Estimates for ideal, clean interfaces

At the surrogate r2SCAN+rVV10 level, hexagonal Co(0001) on a cubic LaSn3(111) substrate shows a work of separation of 2.81 J/m².
At the surrogate r2SCAN+rVV10 level, tetragonal Mo2N(001) on a cubic SrF2(110) substrate (remark: this method failed a lab check: work of separation) shows a work of separation of 0.77 J/m².
At the surrogate r2SCAN+rVV10 level, CuAu(101)/polar orthorhombic hafnia-structured ZrO2(100) (remark: this method failed a lab check: a work of adhesion's change between two substrates) shows a work of separation of 0.92 J/m².
According to surrogate r2SCAN+rVV10, cubic ZrN(100) on a TiSi2(001) [Cmcm] substrate has a work of separation of 1.96 J/m².
At the surrogate r2SCAN+rVV10 level, tetragonal TaAs(001) on a cubic Ta3Al2C(100) substrate shows a work of separation of 4.41 J/m².
According to surrogate r2SCAN+rVV10, Li(110)/KTaO3(110) (remark: this method failed a lab check: a work of adhesion's change between two substrates) has a work of separation of 1.44 J/m².
According to surrogate r2SCAN+rVV10, B1 NdTe(100) on a tetragonal MnIr(101) substrate has a work of separation of 2.29 J/m².
At the surrogate r2SCAN+rVV10 level, Pbcn Mo2C(010) on P4/mmm NbIr(110) shows a work of separation of 5.05 J/m².
At the surrogate r2SCAN+rVV10 level, monoclinic TaSe3(001) on a hexagonal close-packed Os(0001) substrate shows a work of separation of 2.02 J/m².
At the surrogate r2SCAN+rVV10 level, body-centered cubic Na(110) on a monoclinic ZrO2(111) substrate (remark: this method failed a lab check: work of separation) shows a work of separation of 0.67 J/m².
At the surrogate r2SCAN+rVV10 level, hexagonal Mg(10-11) on a rhombohedral LaCuO2(11-20) substrate (remark: this method failed a lab check: work of separation) shows a work of separation of 0.89 J/m².
According to surrogate r2SCAN+rVV10, rutile-type CoF2(110) on a cubic CdTe(110) substrate has a work of separation of 0.68 J/m².
At the surrogate r2SCAN+rVV10 level, tetragonal MnO2(100) on a NaCl-type LiI(100) substrate shows a work of separation of 0.62 J/m².
According to surrogate r2SCAN+rVV10, orthorhombic CuSe2(010) on a tetragonal TiAl(110) substrate has a work of separation of 2.66 J/m².
At the surrogate r2SCAN+rVV10 level, tetragonal Si3Ge(110) [diamond structure (100)] on an orthorhombic Y3TaO7(010) substrate shows a work of separation of 1.16 J/m².
At the surrogate r2SCAN+rVV10 level, tetragonal Co2B(101) on a hexagonal MgB2(0001) substrate shows a work of separation of 4.44 J/m².